These calculated values have been blurred a little, so none is exact

hafnium zirconate (HfZrO4) (No. 7), C_O-La_Hf complex, chemically ordered alloy; approximate DFT-HSE06; E_b for neutral pair from neutral constituents (> 0 is attractive) 3.47 eV